Machine-learning estimates, not calculations

| Crystal | Method | Remark | Work of separation [J m-2] |
|---|---|---|---|
| hexagonal La(0001)/hexagonal LaSeF(10-12) junction | ML-r²SCAN+rVV10 | this method failed a lab check: work of separation | 1.4 |
| P4/mbm Hf3Si2(100) on Aea2 Si2CN4(100) | ML-r²SCAN+rVV10 | this method failed a lab check: work of separation | 2.6 |
| trigonal NiTe2(0001)/orthorhombic NbB(010) junction | ML-r²SCAN+rVV10 | - | 2.8 |
| tetragonal MoO2(001)/cubic LiCl(100) junction | ML-r²SCAN+rVV10 | this method failed a lab check: work of separation | 1.2 |
| cubic Cu(100)/cubic PaN(100) junction | ML-r²SCAN+rVV10 | - | 2.5 |
| cubic FeRh(110)/cubic NaCl(100) junction | ML-r²SCAN+rVV10 | this method failed a lab check: work of separation | 0.5 |
| hexagonal Re(10-10)/tetragonal Mo2B(211) junction | ML-r²SCAN+rVV10 | - | 5.4 |
| tetragonal Cu2WS4(001)/cubic FeS2(100) junction | ML-r²SCAN+rVV10 | - | 0.7 |
| CuZn(110) bonded to Cu2O(111) | ML-r²SCAN+rVV10 | this method failed a lab check: a work of adhesion's change between two substrates | 1.9 |
| P63/mmc Dy(10-10) on Pnma PdGe(101) | ML-r²SCAN+rVV10 | - | 3.2 |
| hexagonal Nb2AlC(0001)/orthorhombic Zn2SnO4(011) [spinel (111)] junction | ML-r²SCAN+rVV10 | this method failed a lab check: work of separation | 4.4 |
| hexagonal Ni3N(0001)/hexagonal Sc2O2S(0001) junction | ML-r²SCAN+rVV10 | this method failed a lab check: work of separation | 1.4 |
| P6/mmm SrAg5(11-21) on P2/c GdTaO4(001) | ML-r²SCAN+rVV10 | this method failed a lab check: work of separation | 1.1 |
| cubic HoS(100)/cubic HfIr3(100) junction | ML-r²SCAN+rVV10 | - | 3.2 |
| P42/mnm IrO2(100) on Pm-3m CoGa(110) | ML-r²SCAN+rVV10 | - | 2.7 |
| I41/amd MoB(001) on R-3m Bi(01-12) | ML-r²SCAN+rVV10 | - | 1.7 |
| tetragonal WSi2(110)/cubic TiTc(111) junction | ML-r²SCAN+rVV10 | - | 5.8 |
| P63mc MoN(10-10) on Fd-3m CoCr2O4(100) | ML-r²SCAN+rVV10 | this method failed a lab check: work of separation | 2.8 |
| orthorhombic Ru2Si(001)/orthorhombic NiSi(011) junction | ML-r²SCAN+rVV10 | - | 3.3 |
| Fm-3m TiC(100) on Fm-3m BaO(100) | ML-r²SCAN+rVV10 | this method failed a lab check: work of separation | 0.8 |
| Be(0001) bonded to BaSO4(100) | ML-r²SCAN+rVV10 | this method failed a lab check: a work of adhesion's change between two substrates | 0.5 |
| cubic CdF2(110)/orthorhombic Ca3SiO(100) junction | ML-r²SCAN+rVV10 | - | 2.4 |
| cubic Cu(111)/tetragonal LaOBr(001) junction | ML-r²SCAN+rVV10 | this method failed a lab check: work of separation | 0.4 |
| Im-3m W(111) on Fm-3m PtIn2(111) | ML-r²SCAN+rVV10 | - | 3.9 |